A fitted model's guesses for known or invented materials

Q: What does ML-hybrid DFT (HSE06) give for interstitial Te (Te_i) in tetragonal TaCu3Te4 (No. 111) (remark: further charges may be stable)?
A: The charge-state transition level (1+/0) under the CBM is 1.28 eV.

Q: What does ML-hybrid DFT (HSE06) give for Cd on Te's site in RhGeTe (Pbca) (remark: further charges may be stable)?
A: The charge-state transition level (1+/0) under the CBM is 0.41 eV.

Q: What does ML-hybrid DFT (HSE06) give for Ni on Sr's site in Sr2AlGeP (P21/m) (remark: further charges may be stable)?
A: The charge-state transition level (1+/0) under the CBM is 0.69 eV.

Q: What does ML-r2SCAN with HSE06 band edges give for H at an interstitial site (H_i) in tetragonal ZnBa2N2 (No. 139) (remark: further charges may be stable)?
A: The charge-state transition level (1+/0) under the CBM is 0.00 eV.

Task: estimate the ML-hybrid DFT (HSE06) result for a F-for-O substitution (F_O) in orthorhombic SrBa2O3 (No. 71) (remark: further charges may be stable).
Answer: charge-state transition level (1+/0) under the CBM 0.00 eV

Task: estimate the ML-hybrid DFT (HSE06) result for O on As's site in CdIn4As4S (R3m) (remark: further charges may be stable).
Answer: charge-state transition level (1+/0) under the CBM 0.00 eV

Q: What does ML-hybrid DFT (HSE06) give for a P-on-N antisite defect (P_N) in orthorhombic NO5P (No. 19) (remark: further charges may be stable)?
A: The charge-state transition level (1+/0) under the CBM is 3.12 eV.

Q: What does ML-hybrid DFT (HSE06) give for a Zr-for-Y substitution (Zr_Y) in X1-Y2SiO5 (remark: further charges may be stable)?
A: The charge-state transition level (1+/0) under the CBM is 1.38 eV.

Q: What does ML-hybrid DFT (HSE06) give for a N-for-S substitution (N_S) in orthorhombic NbAg3O2S2 (No. 35) (remark: further charges may be stable)?
A: The charge-state transition level (1+/0) under the CBM is 2.18 eV.

Q: What does ML-DD-RSH-CAM give for interstitial O (O_i) in monoclinic HfPdO4 (No. 12) (remark: further charges may be stable)?
A: The charge-state transition level (1+/0) under the CBM is 2.37 eV.

Task: estimate the ML-hybrid DFT (HSE06) result for a Li-for-Cd substitution (Li_Cd) in rhombohedral Ga4CdAs4Se (No. 160) (remark: further charges may be stable).
Answer: charge-state transition level (1+/0) under the CBM 1.25 eV

Task: estimate the ML-r2SCAN with HSE06 band edges result for a Cl-for-O substitution (Cl_O) in monoclinic Hf3O3N2 (No. 8) (remark: further charges may be stable).
Answer: charge-state transition level (1+/0) under the CBM 0.73 eV

Task: estimate the ML-r2SCAN with HSE06 band edges result for Co on Ga's site in GaAl4P5 (Imm2) (remark: further charges may be stable).
Answer: charge-state transition level (1+/0) under the CBM 2.07 eV

Task: estimate the ML-hybrid DFT (HSE06) result for a Sc-for-Mg substitution (Sc_Mg) in tetragonal MgF2 (No. 136) (remark: further charges may be stable).
Answer: charge-state transition level (1+/0) under the CBM 1.72 eV

Q: What does ML-DD-RSH-CAM give for an O monovacancy (V_O) in triclinic Ba2P2SiO9 (No. 2) (remark: further charges may be stable)?
A: The charge-state transition level (1+/0) under the CBM is 5.24 eV.

Task: estimate the ML-r2SCAN+rVV10 with HSE06 band edges result for interstitial S (S_i) in orthorhombic MgBaGeS4 (No. 43) (remark: further charges may be stable).
Answer: charge-state transition level (1+/0) under the CBM 3.14 eV

Q: What does ML-hybrid DFT (HSE06) give for interstitial O in NbO(PO4) (P4/n) (remark: further charges may be stable)?
A: The charge-state transition level (1+/0) under the CBM is 2.98 eV.

Task: estimate the ML-DD-RSH-CAM result for Zn on Sc's site in ScGa3CN5 (Cm) (remark: further charges may be stable).
Answer: charge-state transition level (1+/0) under the CBM 2.61 eV

Q: What does ML-hybrid DFT (HSE06) give for interstitial O (O_i) in triclinic Te2Se2O3 (No. 1) (remark: further charges may be stable)?
A: The charge-state transition level (1+/0) under the CBM is 1.48 eV.

Q: What does ML-r2SCAN with HSE06 band edges give for Al on Zn's site in Zn3Se2S (Cc) (remark: further charges may be stable)?
A: The charge-state transition level (1+/0) under the CBM is 0.01 eV.

Task: estimate the ML-hybrid DFT (HSE06) result for a F-for-Se substitution (F_Se) in orthorhombic BaB2Se6 (No. 64) (remark: further charges may be stable).
Answer: charge-state transition level (1+/0) under the CBM 1.92 eV

Q: What does ML-DD-RSH-CAM give for an O-for-N substitution (O_N) in orthorhombic In2CuSi2N5 (No. 60) (remark: further charges may be stable)?
A: The charge-state transition level (1+/0) under the CBM is 0.10 eV.

Q: What does ML-r2SCAN with HSE06 band edges give for a Sb-for-Sn substitution (Sb_Sn) in tetragonal SnBe2GeAs4 (No. 82) (remark: further charges may be stable)?
A: The charge-state transition level (1+/0) under the CBM is 0.20 eV.

Q: What does ML-r2SCAN with HSE06 band edges give for interstitial O (O_i) in monoclinic V2Ca2O7 (No. 12) (remark: further charges may be stable)?
A: The charge-state transition level (1+/0) under the CBM is 3.10 eV.